# Approximate values from a learned model for possibly hypothetical materials (not first-principles results)

## CuGeF₆ (space group P4/mmm, tetragonal)
ML-r2SCAN+U and HSE06 results
electronic permittivity: 2.17

## Ca₁₄CdPt₃O₂₁ (space group P1̄, triclinic)
ML-HSE06 hybrid DFT results
electronic permittivity: 3.93

## Ba₃CaSi₂Te₄O₁₇ (space group Pbca, orthorhombic)
ML-r2SCAN meta-GGA results
electronic permittivity by r2SCAN: 3.49

## BaNiF₅ (space group Immm, orthorhombic)
ML-HSE06 hybrid DFT results
electronic permittivity: 2.61

## double perovskite Bi₂NiMnO₆ (space group P2₁/c, monoclinic)
ML-r2SCAN+U and PBEsol+U results
electronic permittivity: 9.9

## Sr₃GeO₄ (space group P2₁/m, monoclinic)
ML-r2SCAN meta-GGA results
electronic permittivity: 3.88

## C₂ONCl (space group P1̄, triclinic)
ML-HSE06 hybrid DFT results
electronic permittivity: 2.73

## LiUSbO₆ (space group P2₁/c, monoclinic)
ML-r2SCAN meta-GGA results
electronic permittivity by r2SCAN: 4.18

## Ag₃AsO₄ (space group C2/c, monoclinic)
ML-HSE06 hybrid DFT results
electronic permittivity: 4.18

## Cs₂SrCr₂O₈ (space group R3̄m, rhombohedral)
ML-HSE06 hybrid DFT results
electronic permittivity: 2.96

## Ba₂V₃SbO₁₂ (space group P1, triclinic)
ML-HSE06 hybrid DFT results
electronic permittivity: 3.58

## SrGaCuS₃ (space group Pmna, orthorhombic)
ML-r2SCAN meta-GGA results
electronic permittivity: 5.99